Estimated by a model fitted to DFT

With ML-estimated r2SCAN+rVV10, we obtain for the monoclinic Ni₃Sn₄(100)/monoclinic Sr₂B₂O₅(100) interface (remark: this method failed a lab check: work of separation) a work of separation W_sep of 0.9 J m-2.
Calculations on the β-YSF(101̄0)/perovskite KTaO₃(110) interface with ML-estimated r2SCAN+rVV10 yield a work of separation W_sep of 1.2 J m-2.
With ML-estimated r2SCAN+rVV10, we obtain for Pm-3m NbIr3(110) on Fm-3m Au(110) a work of separation W_sep of 3.5 J m-2.
With ML-estimated r2SCAN+rVV10, we obtain for RuAl(110)/TaN(101̄1) (ε-TaN structure) (remark: this method has passed no lab check, and failed one on pairs that react) a work of separation W_sep of 3.6 J m-2.
Calculations on Fm-3m HoAs(100) on Immm LiC(011) with ML-estimated r2SCAN+rVV10 (remark: this method failed a lab check: work of separation) yield a work of separation W_sep of 0.5 J m-2.
Calculations on the trigonal SrMg₂Bi₂(101̄1)/trigonal SrMg₂Sb₂(101̄1) interface with ML-estimated r2SCAN+rVV10 yield a work of separation W_sep of 1.1 J m-2.
Calculations on P4/mbm YB4(001) on I4/mcm Mo5Si3(100) with ML-estimated r2SCAN+rVV10 yield a work of separation W_sep of 4.3 J m-2.
With ML-estimated r2SCAN+rVV10, we obtain for the L12 CuAu₃(111)/B2 VTc(111) interface a work of separation W_sep of 3.6 J m-2.
Calculations on CuPd(110)/Ga₂O₃(010) (β-gallia structure) with ML-estimated r2SCAN+rVV10 (remark: this method failed a lab check: a work of adhesion's change between two substrates) yield a work of separation W_sep of 1.9 J m-2.
Calculations on I-42d CuInSe2(110) on Fm-3m NaCl(110) with ML-estimated r2SCAN+rVV10 yield a work of separation W_sep of 0.6 J m-2.
Calculations on Pnma ZrPtGe(100) on R-3m NaYS2(10-14) with ML-estimated r2SCAN+rVV10 (remark: this method failed a lab check: work of separation) yield a work of separation W_sep of 1.7 J m-2.
With ML-estimated r2SCAN+rVV10, we obtain for the monoclinic NbAs₂(201̄)/tetragonal CuAl₂(110) interface a work of separation W_sep of 2 J m-2.
With ML-estimated r2SCAN+rVV10, we obtain for the MoSi2-type TaNi₂(001)/trigonal SrMg₂Bi₂(101̄1) interface (remark: this method failed a lab check: work of separation) a work of separation W_sep of 1.8 J m-2.
With ML-estimated r2SCAN+rVV10, we obtain for P63/mmc AuSn(10-11) on Fm-3m Ag(100) a work of separation W_sep of 1.7 J m-2.
Calculations on the η′-Cu₆Sn₅(001)/tetragonal YSi₂(001) interface with ML-estimated r2SCAN+rVV10 yield a work of separation W_sep of 1.9 J m-2.
Calculations on Fm-3m Cu(100) on Fm-3m NdTe(100) with ML-estimated r2SCAN+rVV10 yield a work of separation W_sep of 1.6 J m-2.
Calculations on Pnma NaMgF3(010) on P4/nmm PbBrF(001) with ML-estimated r2SCAN+rVV10 yield a work of separation W_sep of 0.2 J m-2.
Calculations on the tetragonal YB₄(001)/tetragonal ZrH₂(112) interface with ML-estimated r2SCAN+rVV10 yield a work of separation W_sep of 3.7 J m-2.
Calculations on Fm-3m Pd(111) on P4/mbm Hf3Si2(110) with ML-estimated r2SCAN+rVV10 yield a work of separation W_sep of 5.5 J m-2.
With ML-estimated r2SCAN+rVV10, we obtain for I4/mmm Pa(110) on P63/mmc Ru(0001) a work of separation W_sep of 5.3 J m-2.
Calculations on P6422 TaSi2(10-11) on Im-3m Na(110) with ML-estimated r2SCAN+rVV10 yield a work of separation W_sep of 1.3 J m-2.
With ML-estimated r2SCAN+rVV10, we obtain for the tetragonal HfSiS(001)/tetragonal Nb₃Si₂(100) interface a work of separation W_sep of 2 J m-2.
With ML-estimated r2SCAN+rVV10, we obtain for Fm-3m Al(110) on R-3c Ni3C(11-23) a work of separation W_sep of 3.5 J m-2.
With ML-estimated r2SCAN+rVV10, we obtain for the bcc Na(100)/cubic Li₂AgSb(100) interface (remark: this method failed a lab check: work of separation) a work of separation W_sep of 0.7 J m-2.
Calculations on the hexagonal CdSe(112̄0)/rhombohedral RbTbSe₂(0001) interface with ML-estimated r2SCAN+rVV10 yield a work of separation W_sep of 0.2 J m-2.
Calculations on Nb(110)/N-terminated Ta₂N(0001) (ε-Fe2N type) with ML-estimated r2SCAN+rVV10 (remark: this method has passed no lab check, and failed one on pairs that react) yield a work of separation W_sep of 4.8 J m-2.
Calculations on the cubic Sc₃InN(100)/cubic ZnS(110) interface with ML-estimated r2SCAN+rVV10 (remark: this method failed a lab check: work of separation) yield a work of separation W_sep of 1.5 J m-2.
With ML-estimated r2SCAN+rVV10, we obtain for the γ-Sr₂GeSe₄(010)/TiO₂(101) [I4₁/amd] interface a work of separation W_sep of 0.7 J m-2.
Calculations on the AlB2-type YbSi₂(101̄1)/cubic SrHg(111) interface with ML-estimated r2SCAN+rVV10 yield a work of separation W_sep of 1.2 J m-2.
Calculations on the hexagonal Ta₂GaC(0001)/tetragonal Hf₂Ge(211) interface with ML-estimated r2SCAN+rVV10 yield a work of separation W_sep of 4.5 J m-2.
Calculations on Pb(001)/HfO₂(001) (tetragonal zirconia structure) with ML-estimated r2SCAN+rVV10 (remark: this method failed a lab check: a work of adhesion's change between two substrates) yield a work of separation W_sep of 0.5 J m-2.
With ML-estimated r2SCAN+rVV10, we obtain for the cubic LuRh₂(111)/A15 Cr₃Si(111) interface a work of separation W_sep of 4.9 J m-2.